compound & symmetry & system & theory & remark & result \\
\hline
ZnAlGeN3 & No. 21 & - & ML-r²SCAN & - & Tr(κ_L)/3 of the isotopically pure material at 300 K (BTE, r2SCAN functional) 74 W/(m K) \\
SrMg2Bi2 & No. 11 & - & ML-r²SCAN+rVV10 & - & hole effective mass m_p* 0.31 m_0 \\
GeOS (100) surface & No. 2 & - & ML-r²SCAN+D4 & - & ionization potential (IP) 7.1 eV \\
Zr3ZnC & I4/mcm & (102) surface & ML-RPBE & - & RPBE E_ad(CO) -2.6 eV \\
interface between Mn3Si and Ge(110) & - & - & ML-r²SCAN & - & areal energy density of the interface 1.9 J m-2 \\
CuInTiS3 & No. 11 & - & ML-r²SCAN and r²SCAN+rVV10 & - & low-frequency dielectric constant 58 \\
C2/m HgCdO2(11-1) on R-3m Sb2Te2Se(0001) & - & - & ML-r²SCAN+rVV10 with HSE06 band edges & - & VBO (HgCdO2 − Sb2Te2Se) -1.2 eV \\
NbSi2 on AlGaN2(000-1) & - & - & ML-r²SCAN with HSE06 band edges & this method failed a lab check & n-type SBH 0.9 eV \\
LiY2O2N & No. 160 & - & ML-r²SCAN+rVV10 & - & hole effective mass m_p* 2.4 m_0 \\
Ca8Sb5PbCl3 & No. 82 & - & ML-r²SCAN+rVV10 & - & electron effective mass 0.7 m_0 \\
Rb3NaSc4Zn4S12 & No. 19 & - & ML-r²SCAN+rVV10 & - & shear modulus of elasticity 28 GPa \\
MoP(10-11) covered by Ti2AlN(0001) & - & - & ML-r²SCAN+rVV10 & this method failed a lab check & work of interfacial separation 4.9 J m-2 \\
TlFe3O6(MoO3)2 & P63 & - & ML-r²SCAN+rVV10 & - & shear modulus of elasticity 30 GPa \\
crystalline Ta3V/a-HfSiO4 gate stack, with 2 interfacial O atoms per nm² & - & - & ML-r²SCAN & a learned potential made the glass; this method failed a lab check & gate electrode EWF 4.2 eV \\
LaYB2N4 & Cmmm & - & ML-r²SCAN & - & predicted energy gap 1.5 eV \\
MgO(100) covered by KCl(110) & - & - & ML-r²SCAN+rVV10 & this method failed a lab check & work of interfacial separation 0.3 J m-2 \\
CoC2N2S2 in bilayer form & - & - & ML-r²SCAN+rVV10 & this method failed a lab check & interlayer separation energy 0.22 J m-2 \\
Pb(111) on SiO2(0001) (quartz structure) & - & - & ML-r²SCAN+rVV10 with HSE06 band edges & - & n-type SBH 1.9 eV \\
Pm-3m CoAl(100) on Fm-3m YH2(110) & - & - & ML-r²SCAN+rVV10 & this method failed a lab check & work of interfacial separation 3.3 J m-2 \\
Zn2SbIOF4 (110) surface & No. 31 & - & ML-r²SCAN+D4 & - & surface energy γ 0.3 J m-2 \\
amorphous Al65Mg23Si12 oxide & - & - & ML-r²SCAN with HSE06's shift & a learned potential made the glass; this method failed a lab check & predicted optical band gap E_g from the Tauc plot 5.4 eV \\
Ga6CoFe & No. 200 & - & ML-r²SCAN & - & enthalpy of formation -0.1 eV/atom \\
crystalline Nb3Ru/a-ZrO2 gate stack, with 4.5 interfacial O atoms per nm² & - & - & ML-r²SCAN & a learned potential made the glass & work of adhesion W_ad for rigid separation 3.4 J m-2 \\
interface of KTaO3 with NaSbO3, (001) orientation, at the in-plane lattice constant of CaSnO3 & - & - & an ML model of a dielectric-dependent hybrid + spin-orbit coupling & this method failed a lab check & CBO (NaSbO3 − KTaO3) -1.1 eV \\
Ba3Fe2O5Br2 & No. 199 & - & ML-HSE06, on the structure from r²SCAN+U & - & high-frequency dielectric constant 3.7 \\
ZnS2O6Cl2 (01-12) surface & No. 147 & from the bulk band edges & ML-r²SCAN & - & ionization potential (IP) 8.3 eV \\
monolayer PdSe2 contacted by ZrC(100) & - & - & ML-r²SCAN+rVV10 with HSE06 band edges & this method failed a lab check & n-type SBH 0.9 eV \\
Ti2Cu3Ru8Rh3 & No. 187 & - & ML-r²SCAN & - & enthalpy of formation -0.1 eV/atom \\
BiAsS (210) surface & No. 62 & - & ML-r²SCAN+rVV10 & - & surface energy γ 0.5 J m-2 \\
interface of SrHf0.5Ge0.5O3 with NaTaO3, (001) orientation, at the in-plane lattice constant of SrTiO3 & - & - & an ML model of a dielectric-dependent hybrid + spin-orbit coupling & this method failed a lab check & VBO (SrHf0.5Ge0.5O3 − NaTaO3) -0.1 eV \\
Ca7MgIn16Te32 & No. 120 & - & ML-HSE06 & - & enthalpy of formation -0.8 eV/atom \\
MnNiGa & P3m1 & - & ML-r²SCAN, quasi-harmonic to first order & - & r²SCAN orientation-averaged coefficient of linear thermal expansion at 300 K 16 ×10⁻⁶ K⁻¹ \\